Properties predicted by machine learning for known or invented materials (not first-principles results):

At the ML-DFT (r2SCAN) level, cesium thallium calcium fluoride (Cs2TlCa2F7) (I4/mmm, no. 139) shows an electron mass (in the ab plane) of 0.7 m_e.

At the ML-DFT (r2SCAN) level, yttrium scandium indium sulfide (Y2ScInS6) (R3, no. 146) shows an electron polaron binding of 71 meV.

At the ML-r²SCAN+U and HSE06 level, zinc cobalt fluoride (ZnCo2F6) (P-31m, no. 162) shows a refractive index of 1.55.

According to ML-r²SCAN + spin-orbit coupling, copper gallium chloride (Cu2GaCl6) (P-1, no. 2) has a conduction spin splitting of 0 meV.

At the ML-DFT (r2SCAN) level, MgGaBO4 (Cmcm, no. 63) shows an elastic constant (C11) of 310 GPa.

According to ML-DFT (r2SCAN), Ca3RhRu2O9 (P-3m1) has a states at Fermi level of 0.20 per eV per atom.

According to ML-DFT (r2SCAN), Mg3RuPt2Sn3 intermetallic (P-62m, no. 189) has a resistivity times mean free path of 19 ×10⁻¹⁶ Ω m².

According to ML-DFT (r2SCAN), titanium nickel indium carbide (Ti4NiInC2) (P-6m2, no. 187) has an interband ε2 (1 eV) of 32.

At the ML-DFT (r2SCAN) level, Sc4MgCu2Au (R-3m) shows a daylight through a 10 nm film of 37 %.

According to ML-DFT (r2SCAN), Sr7Y6SF30 (R-3, no. 148) has a vibrational free energy (200 K) of 30 meV/atom.

According to ML-DFT (r2SCAN), Ca12Yb4Sn21Sb24Ru7 (Im-3m) has an interband ε2 (5 eV) of 7.6.

According to ML-DFT (r2SCAN), V3Ru2Ga2 intermetallic (R-3m, no. 166) has a resistivity times mean free path along worst axis of 42 ×10⁻¹⁶ Ω m².